These calculated values have been blurred a little, so none is exact

Magnesium incorporated on the hafnium sublattice paired with lanthanum incorporated on the hafnium sublattice (Mg_Hf–La_Hf) in polar orthorhombic hafnium oxide (space group Pca21) was studied in approximate hybrid DFT (HSE06), where its (0/-1) defect level above the top of the valence band equals 1.05 eV.

Within approximate hybrid DFT (HSE06), interstitial oxygen paired with interstitial oxygen (O_i–O_i) in 4H-silicon carbide is found to have a binding energy (isolated defects minus complex) for neutral pair from neutral constituents of 0.69 eV.

Within approximate hybrid DFT (HSE06), Li on Ga's site next to Zn on Ga's site in wurtzite GaN (space group P63mc) (remark: the host may rearrange around Li_Ga–Zn_Ga(+1); a lower state of Li_Ga–Zn_Ga(+1) may be missing) is found to have a binding energy (isolated defects minus complex) for Li_Ga (q = +1) + Zn_Ga (q = 0) → (Li_Ga–Zn_Ga) (q = +1) of 1.64 eV.

Within approximate hybrid DFT (HSE06), interstitial nitrogen paired with a substitutional antimony impurity (N_i–Sb_Si) in diamond cubic silicon is found to have a binding energy (isolated defects minus complex) for neutral pair from neutral constituents of 0.96 eV.

Ru_i migration in Al2O3 (alumina) (space group R-3c) (corundum, 1+ charge state, unpaired electrons: 1) was studied in approximate DFT (r2SCAN), where its migration barrier in the (0 0 1) plane equals 2.45 eV.

Within approximate hybrid DFT (HSE06), germanium incorporated on the aluminum sublattice paired with germanium incorporated on the aluminum sublattice (Ge_Al–Ge_Al) in 2H-aluminum nitride is found to have a binding energy (isolated defects minus complex) for neutral pair from neutral constituents of 1.43 eV.

Within approximate hybrid DFT (HSE06), an oxygen vacancy paired with aluminum incorporated on the zinc sublattice (V_O–Al_Zn) in InGaZnO4 (IGZO) (space group P2/m) (an ordered alloy) is found to have a (+3/+1) defect level above the top of the valence band of 1.96 eV.

Within approximate hybrid DFT (HSE06), Ge on Zr's site next to interstitial O in monoclinic ZrO2 (space group P21/c) is found to have a (+1/0) defect level below the bottom of the conduction band of 4.65 eV.